According to ML-r2SCAN+rVV10, CaHI (2L) (remark: this method failed a lab check) has a work of separation of 0.23 J/m².
According to ML-r2SCAN+rVV10, Ni2Te (2L) (remark: this method failed a lab check) has a work of separation of 0.49 J/m².
At the ML-r2SCAN+rVV10 level, TaMnS3 (2L) (remark: this method failed a lab check) shows a work of separation of 0.34 J/m².
At the ML-r2SCAN+rVV10 level, LuOBr (2L) (remark: this method failed a lab check) shows a work of separation of 0.27 J/m².
According to ML-r2SCAN+rVV10, NiPS3 (2L) (remark: this method failed a lab check) has a work of separation of 0.28 J/m².
According to ML-r2SCAN+rVV10, bilayer CaPSe3 (remark: this method failed a lab check) has a work of separation of 0.21 J/m².
At the ML-r2SCAN+rVV10 level, NbFeTe3 (2L) (remark: this method failed a lab check) shows a work of separation of 0.34 J/m².
At the ML-r2SCAN+rVV10 level, VNi2Te3 (2L) (remark: this method failed a lab check) shows a work of separation of 0.36 J/m².
At the ML-r2SCAN+rVV10 level, LuInH2Se6 (2L) (remark: this method failed a lab check) shows a work of separation of 0.28 J/m².
At the ML-r2SCAN+rVV10 level, AlSe (2L) (remark: this method failed a lab check) shows a work of separation of 0.22 J/m².
According to ML-r2SCAN+rVV10, La2PI2 (2L) (remark: this method failed a lab check) has a work of separation of 0.21 J/m².
At the ML-r2SCAN+rVV10 level, bilayer CuAs (remark: this method failed a lab check) shows a work of separation of 0.44 J/m².
At the ML-r2SCAN+rVV10 level, FeOCl (2L) (remark: this method failed a lab check) shows a work of separation of 0.22 J/m².
According to ML-r2SCAN+rVV10, V2PtS6 (2L) (remark: this method failed a lab check) has a work of separation of 0.36 J/m².
According to ML-r2SCAN+rVV10, Ti2AsSe2 (2L) (remark: this method failed a lab check) has a work of separation of 0.37 J/m².
According to ML-r2SCAN+rVV10, HfZrS6 (2L) (remark: this method failed a lab check) has a work of separation of 0.32 J/m².